Crystal; Space group; Theory; Remark; Result
Si₂Ge₂Se₃S₃; R3; ML-hybrid DFT (HSE06); -; predicted band gap 2.56 eV
a-Ti₀.₇₇Nb₀.₂₁Hf₀.₀₂O₂.₁₀₅; -; ML-r2SCAN with HSE06's shift; "a learned potential made the glass; this method failed a lab check"; predicted Tauc bandgap E_g 4.03 eV
GaSb/In0.625Al0.375As0.5Sb0.5 on AlSb(001); -; ML-HSE06 + SOC; this method failed a lab check; conduction band lineup (In₀.₆₂₅Al₀.₃₇₅As₀.₅Sb₀.₅ measured from GaSb) -0.13 eV
a-Ga₁₄Ge₁₉S₅₇Si₁₀; -; ML-hybrid DFT (HSE06); a learned potential made the glass; predicted band gap E_g excluding band-tail states 2.63 eV
amorphous As7Al5S88; -; ML-hybrid DFT (HSE06); a learned potential made the glass; predicted band gap E_g excluding band-tail states 2.96 eV
CaAu₂ZnIr₂; P-3m1; ML-DFT (r2SCAN); -; predicted band gap 0.00 eV
Ta₃Si₂; P4/mbm; ML-DFT (r2SCAN); -; direction-averaged coefficient of linear thermal expansion (CLTE) at 300 K 6.6 ×10⁻⁶ K⁻¹
Pm-3n Mo3Ga(110) on P42/mnm MgSb2O6(100); -; ML-r2SCAN+rVV10 with HSE06 band edges; this method failed a lab check; Schottky barrier to the conduction band -0.24 eV